Machine-learning estimates for real and hypothetical materials (not first-principles results).

When Fm-3m CaF2(110) on P-3m1 TiS2(0001), fit 2 is calculated with ML-r2SCAN+rVV10 with HSE06 band edges, the hole barrier from CaF2 into TiS2 is -2.51 eV.
When the Cd(0001)/Ta3N5(011) interface is calculated with ML-r2SCAN+rVV10 (remark: this method failed a lab check), the interface separation energy is 0.70 J/m2.
When InxGa1−xP (x = 0.5)/Si1−xGex (x = 0.25) grown on Si0.75Ge0.25(001) is calculated with ML-HSE06 + spin-orbit coupling (remark: this method failed a lab check), the electron barrier from In0.5Ga0.5P into Si0.75Ge0.25 is -0.34 eV.
When the Nb2CS2/single-layer SnSe junction is calculated with ML-r2SCAN+rVV10, the unrelaxed work of separation W_sep is 0.43 J/m2.
When non-crystalline 79WO3-21SnO2 (mol%) is calculated with ML-r2SCAN+rVV10 (remark: a learned potential made the glass), the E-modulus is 43.9 GPa.
When Ca4La3Ni2O12F9 (space group P-1) is calculated with ML-DFT (r2SCAN) (remark: without LO-TO splitting), the ω_max(Γ) is 1236 1/cm.
We ran ML-DFT (r2SCAN) on LaZn3 (space group R-3m) (remark: without LO-TO splitting) and found that its ω_max(Γ) is 190 1/cm.
We ran ML-DFT (r2SCAN) on the (011) surface plane of In2SbSe (space group Pmmn) and found that its surface energy σ is 0.37 J/m2.